Formula & Space group & Case & Theory & Formation enthalpy [eV] \\
\hline
orthorhombic BrCaS$_{2}$Sb & Pnma, orthorhombic & neutral Br vacancy, Br-rich & ML-r2SCAN+rVV10 & 3.20 \\
tetragonal BaLa$_{2}$MgS$_{5}$ & I4/mcm, tetragonal & neutral S vacancy, S-rich & ML-r2SCAN meta-GGA & 3.88 \\
CsAuH4 & C2/c & neutral Au vacancy, Au-rich & ML-r2SCAN+rVV10 & 1.49 \\
monoclinic BiSe$_{3}$Y & P2$_{1}$/m, monoclinic & neutral Bi vacancy, Bi-rich & ML-r2SCAN+rVV10 & 3.14 \\